Calculated results with some random noise added

Formula, Symmetry, System, Functional, Remark, Result
o-hafnium dioxide, No. 29, pair made of an Al atom occupying a Hf lattice site and a Ta atom occupying a Hf lattice site, approximate hybrid DFT (HSE06), -, transition level below conduction band (0/-1) 1.27 eV
θ-aluminium oxide, No. 12, "Pᵢ migration, charge state -1", approximate DFT (r2SCAN), "The lowest form's or the saddle's largest moves, in the smaller cell and then in HSE06, add up to over 0.8 Å, so HSE06's value is less sure", migration barrier (along [0 1 0]) 0.08 eV
monoclinic ZrO2, P21/c, C on O's site next to Mg on Zr's site, approximate hybrid DFT (HSE06), -, binding energy (positive if they attract) (C_O(0) + Mg_Zr(-2) → C_O–Mg_Zr(-2)) 0.08 eV
ordered Hf₀.₅Zr₀.₅O₂, No. 7, "pair made of a La atom occupying a Zr lattice site and a Sr atom occupying a Hf lattice site, long-range-ordered alloy", approximate hybrid DFT (HSE06), -, binding energy (positive if they attract) (La_Zr(-1) + Sr_Hf(0) → La_Zr–Sr_Hf(-1)) 0.29 eV
alpha-quartz silicon dioxide, No. 154, pair made of an Al atom occupying a Si lattice site and a Hf atom occupying a Si lattice site, approximate hybrid DFT (HSE06), the host may rearrange around Al_Si–Hf_Si(+1), transition level above valence band (+1/0) 0 eV
4H-silicon carbide, No. 186, pair made of a Cl atom occupying a C lattice site and a H interstitial defect, approximate hybrid DFT (HSE06), -, transition level above valence band (+1/0) 2.89 eV
zinc-blende Si₀.₅Ge₀.₅, -, "pair made of a P atom occupying a Si lattice site and a Ge-site vacancy, long-range-ordered alloy", approximate hybrid DFT (HSE06), P_Si–v_Ge(+1) can rearrange into a lower defect; P_Si–v_Ge(0) can rearrange into a lower defect; at or just beyond a band edge in HSE06, transition level above valence band (+1/0) -0.29 eV
Si (silicon), -, pair made of B at a substitutional site and C at a substitutional site, approximate hybrid DFT (HSE06), -, binding energy (positive if they attract) (between neutral defects) -0.85 eV
anatase (titania), -, pair made of an Al atom occupying a Ti lattice site and a N atom occupying an O lattice site, approximate hybrid DFT (HSE06), -, transition level below conduction band (+1/-2) 1.68 eV
wurtzite AlN, P63mc, Sc on Al's site next to Si on Al's site, approximate hybrid DFT (HSE06), -, transition level above valence band (0/-1) 5.39 eV
C (carbon), No. 227, pair made of Ge at a substitutional site and Si at a substitutional site, approximate hybrid DFT (HSE06), -, binding energy (positive if they attract) (between neutral defects) -2.74 eV
beta-gallia, -, pair made of a F atom occupying an O lattice site and a Zr atom occupying a Ga lattice site, approximate hybrid DFT (HSE06), -, binding energy (positive if they attract) (Fermi level at the host's own trapped hole's level) -0.5 eV
BN, F-43m, C on N's site next to a vacancy of N, approximate hybrid DFT (HSE06), C_N–v_N can rearrange into a lower defect, transition level above valence band (+2/+1) 0.91 eV
zinc-blende GaAs, F-43m, Se on As's site next to Si on Ga's site, approximate hybrid DFT (HSE06), -, binding energy (positive if they attract) (Fermi level at the valence band's top) -0.92 eV
zircon-type hafnium orthosilicate, No. 141, "Arᵢ migration, charge state 0", approximate hybrid DFT (HSE06), -, migration barrier (along [0 0 1]) 0.16 eV
CdTe (cadmium telluride), -, pair made of an As atom occupying a Te lattice site and a H interstitial defect, approximate hybrid DFT (HSE06), -, binding energy (positive if they attract) (As_Te(-1) + H_i(+1) → As_Te–H_i(0)) 1.17 eV